Values estimated by a neural network (not calculations).

compound, method, remark, Vth shift [V]
a-SiO2/a-HfO2 (oxide layer: 75% Be + 25% Rb), ML-r2SCAN, a learned potential made the glass; this method failed a lab check; the HfO2 is largely crystalline, -0.56
amorphous SiO2/HfO2 with an oxide layer of 50% Mo and 50% Tm, ML-r2SCAN, a learned potential made the glass; this method failed a lab check; the HfO2 is largely crystalline, -0.13